Rough figures, taken from calculations and perturbed at random

m-hafnia, scandium–tin complex (Sc_{Hf}–Sn_{Hf}) by approximate HSE06 hybrid DFT => (0/-) thermodynamic transition level below the conduction band edge 4.98 eV
SiC in P63mc, N migration by the interstitial mechanism, 4H, charge -1 by approximate r2SCAN meta-GGA => (0 0 1) in-plane migration barrier 2.38 eV
quartz (silicon dioxide) in No. 154, aluminum–hydrogen complex (Al_{Si}–H_{i}) by approximate HSE06 hybrid DFT (remark: Al_Si–H_i(-2) is lower with its parts further apart) => (0/2-) thermodynamic transition level above the valence band edge 6.57 eV